Surrogate-model predictions

{"formula": "KI(100) (Fm-3m) deposited on CuBSe2(101) (I-42d)", "xc": "ML-predicted r²SCAN+rVV10", "work of separation [J/m²]": 0.42}